Estimates, from a fitted model

Columns: ML-estimated static dielectric constant; ML-estimated energy of formation [eV/at.]; ML-estimated bulk modulus [GPa]; ML-estimated atomic volume Ω [Å³]
V4SiS8: 12.6 -1.1 90 17.2
RbYbW2O8: 13.9 -2.8 100 13.5
CsSr2Br2F3: 7.3 -3.3 32 25
Ca4RhSbO8: 13.2 -2.6 130 12.5
CaNd3GaO7: 20.0 -3.4 140 14.2
SmNbNi2O6: 18.3 -2.5 170 11.3
Cr2Mg0.32Mn0.68O4: 9.7 -2.4 200 10.6
Li2MgSi (Pna21): 20.4 -0.31 41 17.1
GeV4O8: 14.5 -2.4 190 10.3
Sr2LuSbO6: 16.1 -3.0 150 13.7
Ba3LaV3O12: 12.2 -3.1 65 15.9
Cs0.75Rb0.25Cl: 6.7 -2.3 18 35
AlInS3: 9.9 -1.1 37 23
Li3Ta3Fe2N10: 27.1 -0.75 140 10.7
Ni3B2Pt3O12: 9.6 -1.3 200 9.9
SrZr0.99Cr0.01O3: 35.1 -3.7 160 13.7